These calculated values have been blurred a little, so none is exact.

The approximate PBE0 prediction for the binding energy (positive if they attract) (S_O(+2) + F_i(+1) → S_O–F_i(+3)) of S on O's site next to interstitial F in α-quartz SiO2 (P3221) (remark: S_O–F_i(+3) can rearrange into a lower defect; S_O–F_i(+3) may not be converged; the host may rearrange around S_O–F_i(+3); S_O(+2) may not be converged; the host may rearrange around S_O(+2); F_i(+1) can rearrange into a lower defect; F_i can rearrange into a lower defect) is 2.4 eV.
System: the Ge/Si(110) heterojunction with Te on an interfacial Ge or Si site (1.59·10¹⁴ at./cm²); functional: approximate r2SCAN meta-GGA; segregation energy (from the interior of Ge): about 0.03 eV.
For a system consisting of substitutional N on the Ge site at the GaAs/Ge(001) interface (1.55·10¹⁴ at./cm²), the approximate HSE06 hybrid DFT segregation energy (from the interior of Ge) is about -0.48 eV.
Density functional theory with approximate r2SCAN meta-GGA puts the energy relative to the main interface site (in place of Si, in the second atomic layer of Si0.5Ge0.5) for the Si0.5Ge0.5/Si(001) heterojunction with Be on an interfacial Ge or Si site (1.69·10¹⁴ at./cm²) (remark: the alloy is an ordered stand-in) at about 0.0 eV.
According to approximate HSE06 hybrid DFT, the migration barrier (along [0 0 1]) for Ga_i migration in rutile germania (+3 charge state) equals about 0.5 eV.
The short answer is that the approximate r2SCAN with HSE06 band edges hole barrier for the AlGaN2 (10-10)–Re interface (remark: this method failed its lab check) is 2.09 eV.
